Machine-learning estimates, not calculations

β-Ga2O3, nearest-neighbor pair of a Li interstitial and an extra, interstitial Li atom
functional: estimated HSE06
binding energy at E_F = mid-gap: -0.19 eV

ferroelectric orthorhombic HfO2, Br on the O sublattice and the O_i defect on neighbouring sites
functional: surrogate HSE06
complex binding energy, Br_O(+1) + O_i(0) → Br_O–O_i(+1): 0.39 eV

Si-I, complex of Se at a Si site and a Co atom at an interstitial site
functional: ML-HSE06
binding energy of the neutral pair: 0.63 eV

4H-SiC, complex of N in place of one C atom and a Sb atom occupying a C site
functional: ML-predicted HSE06
fixed-charge binding energy for N_C(+1) + Sb_C(+1) + e⁻ → N_C–Sb_C(+1): 0.18 eV

zinc-blende GaAs, Na on Ga's site next to Se on As's site
functional: ML-HSE06
binding energy evaluated at the valence band's top: 0.76 eV

monoclinic ZrO2, Mo occupying one Zr site immediately neighbouring one Cl atom in place of a host O atom
functional: estimated HSE06
binding energy of the neutral pair: 1.05 eV

MgO (Fm-3m), first-neighbour pair formed by interstitial F and the Cd_Mg substitutional defect
functional: ML-predicted HSE06
defect-pair binding energy for Cd_Mg(0) + F_i(-1) → Cd_Mg–F_i(-1): 0.18 eV

w-AlN, P_N-V_N pair
functional: ML-predicted HSE06
binding energy (positive if they attract) (P_N(0) + v_N(+1) → P_N–v_N(+1)): 0.39 eV

rhombohedral perovskite LaAlO3, Li at a La site paired with substitutional Mo on the Al sublattice
functional: estimated HSE06
complex binding energy with E_F at the conduction band's bottom: 0.08 eV

wurtzite GaN, iron replacing a gallium atom next to an Y_Ga substitution
functional: ML-HSE06
binding energy associated with Fe_Ga(-1) + Y_Ga(0) → Fe_Ga–Y_Ga(-1): 0.13 eV

diamond-cubic Ge (Fd-3m), Sn substituting for Ge immediately neighbouring one F atom in an interstitial position
functional: estimated HSE06
binding energy (positive if they attract) (Sn_Ge(0) + F_i(+1) → Sn_Ge–F_i(+1)): -0.02 eV

wurtzite ZnO, Mg atom occupying a Zn site next to a Mn_i interstitial
functional: surrogate HSE06
binding energy evaluated at the valence band's top: -0.09 eV

bulk hexagonal BN, Ga occupying one B site with Ba on the B sublattice as its nearest neighbour
functional: ML-estimated HSE06
binding energy with the Fermi level at mid-gap: 0.3 eV

SiGe, ordered as zinc blende (the real alloy is random), Mn at an interstitial site as a nearest neighbour of the In_Ge substitutional defect
functional: ML-predicted HSE06
binding energy (positive if they attract) (In_Ge(-1) + Mn_i(+1) → In_Ge–Mn_i(0)): 0.61 eV